In place of calculations or measurements, all entries below give a machine-learned model's estimate of what the named method would yield. Some random noise has been added.

With the ML-predicted HSE06 functional, the interstitial trapping energy for the B2V cluster in germanium after capturing the Pt interstitial (remark: all defects neutral) works out to 4.2 eV.
Here the work of adhesion (energy per area to part the interface into relaxed surfaces, leaving the impurity where the energy is lower) for a layer of Ir(001) on a substrate of rutile-type IrO2(101) with O at an areal density of 7.5 nm^-2 sandwiched between them (remark: this method has passed no lab check, and failed one on pairs that react) is given by ML-predicted r2SCAN+rVV10 as 1.84 J/m2.
Property: interstitial trapping energy; system: a dopant-vacancy complex of composition Ga3V in Ge (Fd-3m) with an extra Ti atom between lattice sites attached (remark: all defects neutral); ML-predicted HSE06 value: 2.7 eV.
ML-predicted HSE06 binding energy (cost of moving the two defects far apart, all species neutral) for zinc-blende ZnS with an empty Zn lattice site sitting right next to the Si-on-Zn substitution: 4.91 eV.
Based on ML-predicted r2SCAN, the interface segregation energy for Mg at a site normally held by Si at the interface between RhSi (FeSi type) and Si(110) (remark: an idealized interface) is estimated at about -2.9 eV.
For the H_Si substitutional defect with one N atom in place of a host Ge atom as its nearest neighbour in SiGe, ordered as zinc blende (the real alloy is random), ML-predicted HSE06 gives the pair binding energy (energy of the isolated neutral defects minus that of the neutral pair) as about 1.9 eV.
What does ML-predicted r2SCAN+rVV10 give for the work of separation after relaxation of Al(111)/B-ended aluminium diboride-type ZrB2(0001) with Cl at 0.78 monolayer coverage between film and substrate (remark: this method has passed no lab check, and failed one on pairs that react)? 0.6 J/m².
If you need the solute segregation energy (energy with the dopant at its preferred interface site less that with it in the semiconductor) for the W interstitial at the boundary between Ge(110) and a film of Cu (remark: an idealized interface), ML-predicted r2SCAN gives -2.37 eV.
For the relaxed separation energy per unit area of a layer of Ta(110) on a substrate of Ta2O5(100) (B-type pentoxide structure) with 12.5 H atoms per square nanometre sandwiched between them (remark: not checked against measurements), ML-predicted r2SCAN yields 0.6 J/m2.
